Surrogate-model predictions

ML-estimated r²SCAN+rVV10 predicts that TiW(111) [bcc (111)] deposited on K₂S(111) (remark: this method failed a lab check: work of separation) has a work of interfacial separation of 0.8 J/m².
ML-estimated r²SCAN+rVV10 gives TiAl(101) deposited on CoSi(001) (remark: this method has passed no lab check, and failed one on pairs that react) a work of separation (WoS) of 3.7 J/m².
ML-estimated r²SCAN+rVV10 gives Zr₅Si₃(10-10) deposited on HoS(100) a work of interfacial separation of 2.1 J/m².
ML-estimated r²SCAN+rVV10 predicts that Sc₃InN(100) deposited on BiOI(001) (remark: this method failed a lab check: work of separation) has a work of interfacial separation of 0.7 J/m².
ML-estimated r²SCAN+rVV10 gives TiIr₃(100) deposited on InS(100) (remark: this method failed a lab check: work of separation) a work of interfacial separation of 2.9 J/m².
ML-estimated r²SCAN+rVV10 gives Tc(0001) deposited on Mo₃Si(111) a work of interfacial separation of 5.4 J/m².
ML-estimated r²SCAN+rVV10 gives AlGa₃N₄(010) [wurtzite (11-20)] deposited on Fe₂O₃(01-12) a work of interfacial separation of 3 J/m².
ML-estimated r²SCAN+rVV10 gives Ni₃C(01-12) deposited on hexagonal C(0001) a work of interfacial separation of 1.1 J/m².